Estimated by a model fitted to DFT

{"formula": "orthorhombic ZrSi2(010)/cubic Ba3SnO(100) interface", "xc": "ML-estimated r²SCAN+rVV10", "work of separation [J/m2]": 2.1}
{"formula": "cubic SrMg(100)/cubic ZnTe(100) interface", "xc": "ML-estimated r²SCAN+rVV10", "remark": "this method failed a lab check: work of separation", "work of separation [J/m2]": 1.5}
{"formula": "orthorhombic V2B3(111)/orthorhombic ScGe(010) interface", "xc": "ML-estimated r²SCAN+rVV10", "work of separation [J/m2]": 2.6}
{"formula": "Zn(0001) on LiTaO3(10−10) (lithium niobate structure)", "xc": "ML-estimated r²SCAN+rVV10", "remark": "this method failed a lab check: a work of adhesion's change between two substrates", "work of separation [J/m2]": 0.5}
{"formula": "P63/mmc Tm(0001) on P4/mmm TiAlN2(001) [rock salt (100)]", "xc": "ML-estimated r²SCAN+rVV10", "work of separation [J/m2]": 2.8}
{"formula": "Mg(0001) on NbSi2(11−21) (C40 structure)", "xc": "ML-estimated r²SCAN+rVV10", "remark": "this method has passed no lab check, and failed one on pairs that react", "work of separation [J/m2]": 2}
{"formula": "hexagonal Ni3N(0001)/rhombohedral Al2O3(0001) interface", "xc": "ML-estimated r²SCAN+rVV10", "remark": "this method failed a lab check: work of separation", "work of separation [J/m2]": 2.1}
{"formula": "hexagonal AlN(0001)B/cubic SrSe(100) interface", "xc": "ML-estimated r²SCAN+rVV10", "work of separation [J/m2]": 1.1}
{"formula": "Sb(0001) on PtSi(210) (MnP structure)", "xc": "ML-estimated r²SCAN+rVV10", "remark": "this method has passed no lab check, and failed one on pairs that react", "work of separation [J/m2]": 0.8}
{"formula": "hexagonal Ti2AlC(0001)/hexagonal ZrNi3(10-10) interface", "xc": "ML-estimated r²SCAN+rVV10", "work of separation [J/m2]": 4.9}
{"formula": "Pt(111) on CaO(001) (rock salt structure)", "xc": "ML-estimated r²SCAN+rVV10", "remark": "this method failed a lab check: a work of adhesion's change between two substrates", "work of separation [J/m2]": 1.2}
{"formula": "cubic GaAs(110)/orthorhombic BaPdS2(010) interface", "xc": "ML-estimated r²SCAN+rVV10", "work of separation [J/m2]": 0.5}